Values estimated by a neural network for known or invented materials (not calculations)

Compound & Space group & Functional & Predicted band-gap energy [eV] \\
\hline
BaCuPSe$_{3}$ & P2$_{1}$/m & ML-DFT-HSE06 & 0.84 \\